{"compound": "Fd-3m TiW(110) [bcc (110)] on P63/m Si3N4(10-10)", "method": "ML-r²SCAN+rVV10 with HSE06 band edges", "remark": "this method failed a lab check", "electron barrier [eV]": 3.13}
{"compound": "NbB(111) contact on HfSe2(0001)", "method": "ML-r²SCAN+rVV10 with HSE06 band edges", "remark": "this method failed a lab check", "electron barrier [eV]": 0.15}
{"compound": "Fm-3m VN(100) on Immm K2PtS2(011)", "method": "ML-r²SCAN+rVV10 with HSE06 band edges", "remark": "this method failed a lab check", "electron barrier [eV]": 0.99}
{"compound": "Fd-3m YIr2(111) on Fm-3m KH(100)", "method": "ML-r²SCAN+rVV10 with HSE06 band edges", "remark": "this method failed a lab check", "electron barrier [eV]": 0.69}
{"compound": "Ti2InN(0001) contact on LiO(11-20), fit 3", "method": "ML-r²SCAN+rVV10 with HSE06 band edges", "remark": "this method failed a lab check", "electron barrier [eV]": 1.45}
{"compound": "P42/mnm RuO2(101) on Cmc21 Cs2S3(010), fit 4", "method": "ML-r²SCAN+rVV10 with HSE06 band edges", "remark": "this method failed a lab check", "electron barrier [eV]": 1.43}
{"compound": "Zr2Ni(101) contact on Ag2BaGeS4(001)", "method": "ML-r²SCAN+rVV10 with HSE06 band edges", "remark": "this method failed a lab check", "electron barrier [eV]": 0.69}
{"compound": "Mo2C(111) contact on CaCrO4(101)", "method": "ML-r²SCAN+rVV10 with HSE06 band edges", "remark": "this method failed a lab check", "electron barrier [eV]": 0.18}
{"compound": "YZn(110) contact on perovskite CaSnO3(010)", "method": "ML-r²SCAN+rVV10 with HSE06 band edges", "remark": "this method failed a lab check", "electron barrier [eV]": 0.15}
{"compound": "Ti2InN(0001) contact on ferroelectric orthorhombic HfO2(100)", "method": "ML-r²SCAN+rVV10 with HSE06 band edges", "remark": "this method failed a lab check", "electron barrier [eV]": 1.23}
{"compound": "ThTe(110) contact on Mg3Sb2(0001)", "method": "ML-r²SCAN+rVV10 with HSE06 band edges", "remark": "this method failed a lab check", "electron barrier [eV]": -0.08}
{"compound": "Co2Si(001) contact on BPO4(100)", "method": "ML-r²SCAN+rVV10 with HSE06 band edges", "remark": "this method failed a lab check", "electron barrier [eV]": 3.15}
{"compound": "Pm-3m ScAl3(100) on Pnma CuSbS2(001)", "method": "ML-r²SCAN+rVV10 with HSE06 band edges", "remark": "this method failed a lab check", "electron barrier [eV]": 0.54}
{"compound": "Pnma Ni2Ge(001) on P-3m1 SnSe2(0001)", "method": "ML-r²SCAN+rVV10 with HSE06 band edges", "remark": "this method failed a lab check", "electron barrier [eV]": 0.20}
{"compound": "MgAg(100) contact on AlInP2(100) [zincblende (110)]", "method": "ML-r²SCAN+rVV10 with HSE06 band edges", "remark": "this method failed a lab check", "electron barrier [eV]": 1.04}
{"compound": "ScSb(100) contact on CdZnTe2(100) [zincblende (110)], fit 3", "method": "ML-r²SCAN+rVV10 with HSE06 band edges", "remark": "this method failed a lab check", "electron barrier [eV]": 0.76}